Learned estimates of DFT results for possibly hypothetical materials:

ML-r2SCAN+U run on Ag2CaUF8 (space group I-4m2), V_F^{0} defect, F-rich finished: net moment change = 0.94 μ_B
ML-r²SCAN run on BaMgIn2Sn (space group Imm2), V_Sn^{0} defect, Sn-rich finished: net moment change = 0.00 μ_B
ML-r2SCAN+rVV10 run on Cd3HgTe4 (space group I-42m), neutral Hg vacancy, Hg-rich finished: net moment change = 0.00 μ_B
ML-r²SCAN run on SrZnSn2 (space group P2_1/m), V_Sn^{0} defect, Sn-rich finished: net moment change = 0.00 μ_B